At the ML-r²SCAN level, La2YbTl3Cu3 (P63/mmc) shows an interband ε<sub>2</sub> at 3 eV of 10.6.
At the ML-r²SCAN level, La5CH8 (P63/mmc) shows an interband ε<sub>2</sub> at 3 eV of 3.79.
At the ML-r2SCAN+rVV10 level, tetragonal La<sub>4</sub>PTeSe<sub>2</sub> (P4/nmm, no. 129) shows an interband ε<sub>2</sub> at 3 eV of 3.89.
According to ML-r²SCAN, monoclinic LaAgPtSn<sub>2</sub> (P2<sub>1</sub>, no. 4) has an interband ε<sub>2</sub> at 3 eV of 11.3.
According to ML-r²SCAN, monoclinic Zr<sub>6</sub>Ta<sub>5</sub>Si<sub>8</sub>C<sub>5</sub> (C2/m, no. 12) has an interband ε<sub>2</sub> at 3 eV of 16.4.
According to ML-r²SCAN, tetragonal AgPt<sub>5</sub>Bi (P4/mmm, no. 123) has an interband ε<sub>2</sub> at 3 eV of 11.4.
According to ML-r²SCAN, MgIn3 (Pm-3m) has an interband ε<sub>2</sub> at 3 eV of 4.23.
According to ML-r²SCAN, Ca12HfRe2Rh9 (P63/mmc) has an interband ε<sub>2</sub> at 3 eV of 10.1.
According to ML-r²SCAN, orthorhombic SrAu (Pnma, no. 62) has an interband ε<sub>2</sub> at 3 eV of 5.37.
According to ML-r²SCAN, tetragonal YMg<sub>2</sub>GeN (P4/mmm, no. 123) has an interband ε<sub>2</sub> at 3 eV of 15.2.
At the ML-r²SCAN level, orthorhombic BaMg<sub>3</sub>Al<sub>2</sub> (Immm, no. 71) shows an interband ε<sub>2</sub> at 3 eV of 11.8.
At the ML-r²SCAN level, rhombohedral Al2V6GaTc3Ir (R3) shows an interband ε<sub>2</sub> at 3 eV of 25.2.
At the ML-r²SCAN level, cubic RhInSb (F-43m, no. 216) shows an interband ε<sub>2</sub> at 3 eV of 12.5.
According to ML-r²SCAN, cubic CuInAl<sub>2</sub> (Fm-3m, no. 225) has an interband ε<sub>2</sub> at 3 eV of 8.3.
According to ML-r²SCAN, orthorhombic YPd<sub>5</sub>In<sub>2</sub> (Immm, no. 71) has an interband ε<sub>2</sub> at 3 eV of 11.3.
At the ML-r²SCAN level, orthorhombic YSe (Cmcm, no. 63) shows an interband ε<sub>2</sub> at 3 eV of 2.06.
At the ML-r²SCAN level, orthorhombic Sr<sub>28</sub>CaAl<sub>22</sub>Si<sub>8</sub> (Pmma, no. 51) shows an interband ε<sub>2</sub> at 3 eV of 11.1.
At the ML-r²SCAN level, Sc5O6In (Cmmm) shows an interband ε<sub>2</sub> at 3 eV of 2.45.
At the ML-r2SCAN+rVV10 level, orthorhombic Sn<sub>2</sub>TaS<sub>6</sub> (Fddd, no. 70) shows an interband ε<sub>2</sub> at 3 eV of 5.17.
According to ML-r²SCAN, rhombohedral Sc<sub>4</sub>Pt<sub>2</sub>FeAu (R-3m, no. 166) has an interband ε<sub>2</sub> at 3 eV of 7.14.
According to ML-r²SCAN, tetragonal LaIrSiP (P4/nmm, no. 129) has an interband ε<sub>2</sub> at 3 eV of 12.3.
According to ML-r²SCAN, Hf2BiP (P63/mmc) has an interband ε<sub>2</sub> at 3 eV of 15.9.
At the ML-r²SCAN level, tetragonal BaPdCuMg<sub>2</sub> (I4mm, no. 107) shows an interband ε<sub>2</sub> at 3 eV of 6.92.
At the ML-r²SCAN level, hexagonal Sr<sub>2</sub>RhAl<sub>3</sub> (P6<sub>3</sub>/mmc, no. 194) shows an interband ε<sub>2</sub> at 3 eV of 11.5.